Calculated results with some random noise added

{"compound": "wurtzite GaN", "space_group": "P63mc, No. 186", "system": "complex formed by substitutional carbon on the gallium site and substitutional zinc on the gallium site (C_Ga–Zn_Ga)", "method": "approximate HSE06 hybrid DFT", "pair binding energy (energy released on pairing) for EF at the VBM [eV]": 1.03}
{"compound": "monoclinic HfO2", "system": "complex formed by substitutional lanthanum on the hafnium site and substitutional zirconium on the hafnium site (La_Hf–Zr_Hf)", "method": "approximate HSE06 hybrid DFT", "remark": "the host may rearrange around La_Hf(+2)", "pair binding energy (energy released on pairing) for Fermi level at the host's own trapped hole's level [eV]": 0.16}
{"compound": "4H-SiC", "system": "complex formed by substitutional chlorine on the carbon site and substitutional phosphorus on the silicon site (Cl_C–P_Si)", "method": "approximate HSE06 hybrid DFT", "remark": "Cl_C–P_Si(+4) may not be converged", "transition level ε(+4/+3) measured from the VBM [eV]": 0.67}
{"compound": "α-quartz SiO2", "space_group": "P3221", "system": "N on O's site next to a vacancy of O", "method": "approximate HSE06 hybrid DFT", "remark": "N_O–v_O(0) has rearranged away from the named sites", "transition level ε(0/-1) measured from the VBM [eV]": 5.27}
{"compound": "La2O3", "space_group": "P-3m1", "system": "Y migration by the vacancy mechanism, hexagonal, on La's site, paired with a vacancy of La, charge -3", "method": "approximate r2SCAN meta-GGA", "migration energy barrier Em parallel to the (0 0 1) plane [eV]": 1.97}
{"compound": "monoclinic ZrO2", "space_group": "P21/c, No. 14", "system": "migration of the cobalt interstitial, monoclinic, doubly positive, unpaired electrons: 1", "method": "approximate r2SCAN meta-GGA", "remark": "If the spin changes on the way, to 3 unpaired electrons, the barrier in r2SCAN could be as low as 2.90 eV; If the spin changes on the way, to 3 unpaired electrons, the barrier in HSE06 could be as low as 2.59 eV", "Em along [1 0 1] [eV]": 3.57}
{"compound": "rhombohedral Al2O3", "space_group": "R-3c, No. 167", "system": "migration of the bromine interstitial, corundum, singly negative", "method": "approximate r2SCAN meta-GGA", "migration barrier in all three dimensions [eV]": 1.69}
{"compound": "diamond cubic Si", "space_group": "Fd-3m, No. 227", "system": "complex formed by arsenic on a lattice site and sulfur on a lattice site (As_Si–S_Si)", "method": "approximate HSE06 hybrid DFT", "pair binding energy (energy released on pairing) for As_Si^+1 + S_Si^0 + e⁻ → (As_Si-S_Si)^0 [eV]": 1.82}
{"compound": "monoclinic HfZrO4", "space_group": "Pc, No. 7", "system": "substitutional nitrogen on the oxygen site (N_O), long-range-ordered alloy", "method": "approximate HSE06 hybrid DFT", "remark": "the host may rearrange around N_O(+7); N_O(+7) may not be converged; the host may rearrange around N_O(+5); N_O(+5) may not be converged", "transition level ε(+7/+5) measured from the VBM [eV]": 0.35}